Q: What does ML-r²SCAN give for V3Si on BeTe(110)?
A: The interfacial energy γ is 1.31 J m-2.

Task: estimate the ML model of the study of adsorption in HSE06+D4 (starting from r2SCAN+rVV10's structures) result for the (111) surface plane of Sc₂GeSe₄ (Fd3̄m).
Answer: O* adsorption energy ΔE_ads (hybrid DFT, HSE06+D4) 0.09 eV

Task: estimate the ML-r²SCAN result for AlGdSr₂O₅ (R3) (at 300 K).
Answer: isotopically pure lattice thermal conductivity 1.70 W/(m K)

Q: What does ML-r²SCAN give for amorphous Ti64Zr30Si3Mo3 oxide (remark: a learned potential made the glass)?
A: The static relative permittivity εr is 26.7.

Q: What does ML-r²SCAN give for the (101̄) surface plane of RuAlO₄ (P1̄)?
A: The surface formation energy is 1.39 J m-2.

Task: estimate the ML-r2SCAN+rVV10 result for a-Ge₅₂Te₂₃Se₅S₂₀ (at.%) (remark: a learned potential made the glass).
Answer: elastic modulus 33.4 GPa

Task: estimate the ML-r2SCAN with HSE06 band edges result for AuCu deposited on InAlP₂ (001) (remark: this method failed a lab check).
Answer: n-type barrier height 1.25 eV

Q: What does ML-r²SCAN give for Al3SiCN3 (Pm)?
A: The εs is 8.7.

Task: estimate the ML-r²SCAN result for a-Co₃₀Fe₂₆P₃₈C₆ (at.%) (remark: a learned potential made the glass).
Answer: mass per unit volume 6.53 g/cm^3

Q: What does ML-r2SCAN+rVV10 give for CrP₄O₁₁ (Amm2) (remark: without LO-TO splitting)?
A: The highest phonon wavenumber at q = 0 (without LO–TO splitting) is 1367 1/cm.

Task: estimate the ML-r2SCAN with HSE06 band edges result for I substituting for Te (ITe) in Mg₄Te₃Se (P4̄m2) (in the growth that favours it most) (remark: further charges may be stable).
Answer: defect formation enthalpy with the Fermi energy at midgap -0.13 eV

Task: estimate the ML-r²SCAN result for the (100) surface of ScMg2 (Fd-3m).
Answer: surface formation energy 1.01 J m-2